Formula; Space group; System; Theory; Remark; Result
TiS2 contact to ML BiOI; -; -; ML-r²SCAN+rVV10 with HSE06 band edges; this method failed a lab check; electron Schottky barrier 1.06 eV
a-SiO2/a-HfO2 heterostructure with a ternary oxide interlayer of 75 cation% Dy and 25 cation% In; -; -; ML-r2SCAN; "a learned potential made the glass; this method failed a lab check; the HfO2 is largely crystalline"; ΔVT -0.316 V
La5Hf3Al2Ni10; Im-3m; neutral Hf vacancy, Hf-rich; ML-PBEsol; -; defect formation enthalpy ΔHf 2.53 eV
amorphous La0.9Mg0.1O1.45 on GaN; -; -; ML-r²SCAN with hybrid band edges; "a learned potential made the glass; this method failed a lab check"; conduction band discontinuity ΔEc (positive if higher in La0.9Mg0.1O1.45) 1.71 eV
monoclinic S4 Se6 Sr2 Y2 Zn5; No. 15; -; ML-r²SCAN+rVV10; -; bulk modulus K 57 GPa
amorphous B55Mg18Sr14Sc13 oxynitride with 35% N; -; -; ML-r2SCAN; a learned potential made the glass; static dielectric constant 9.2
monoclinic La2 O9 Ti3; No. 11; -; ML-r2SCAN; -; me* 1.51 m0
orthorhombic Ag3 Cd1 In1 S6 Sn1; No. 31; -; ML-r2SCAN; -; Tr(κL)/3 of the isotopically pure material at 300 K (BTE, r2SCAN functional) 0.61 W m-1 K-1